All values below are estimates from a machine-learned model of what the named method would give, not calculations or measurements. Some random noise has been added.

For a defect pair in AlAs (F-43m) with a single S atom replacing As next to interstitial Fe, the pair binding energy (energy of the isolated neutral defects minus that of the neutral pair) expected from estimated HSE06 is 0.40 eV.
As for Ga substituting for Si at the boundary between Si(001) and a film of Pt3Pb (remark: an idealized interface), the interface segregation energy (referenced to the dopant inside the semiconductor, negative if the best interface site attracts it) with estimated r2SCAN comes out at about -0.89 eV.
When the W(110)/rock salt-type HfC(001) junction incorporating 11.7 O atoms per square nanometre (remark: not checked against measurements) is treated with estimated r2SCAN, the interfacial work of separation (both surfaces relaxed, impurity retained by the one that binds it more strongly) is 0.8 J/m2.
Going by estimated r2SCAN, the interface segregation energy (referenced to the dopant inside the semiconductor, negative if the best interface site attracts it) for the N-on-Si substitution sitting between the Er (hcp) film and the Si(111) surface (remark: an idealized interface) should be about -2.2 eV.
Estimated HSE06 puts the neutral-pair binding energy for a pair of adjacent defects in Si comprising Ta on a host lattice site and a substitutional Fe atom at 2.54 eV.
Using estimated HSE06, we find that the pair dissociation energy (energy needed to split the neutral pair into isolated neutral defects) for one Mg atom in place of a host Si atom and interstitial Sc side by side in SiGe, ordered as zinc blende (the real alloy is random) is 2.1 eV.
Using estimated r2SCAN+rVV10, we find that the work of separation after relaxation for a layer of Bi(0001) on a substrate of MnP-type NiSi(011) with C impurities at 1.1e15 cm⁻² sandwiched between them (remark: this method has passed no lab check, and failed one on pairs that react) is 0.8 J/m2.
